Predictions of a model fitted to DFT (not first-principles results)

Crystal  Space group  Theory  Result
In2Ir5Rh5  C2/m  ML-r2SCAN  μ_0M_s 0.04 T
tetragonal Sr-Ca-Pt-Sn compound Sr2CaPt4Sn3  P-4m2, tetragonal  ML-r2SCAN  bulk resistivity × electron mean free path 19 ×10⁻¹⁶ Ω m²
GdInN  I41md  ML-r2SCAN  magnitude of the spin polarisation P at the Fermi energy 2 %
monoclinic vanadium telluride (V5Te4)  C2/m, monoclinic  ML-r2SCAN  density of states at the Fermi level with spin-orbit coupling 0.15 per eV per atom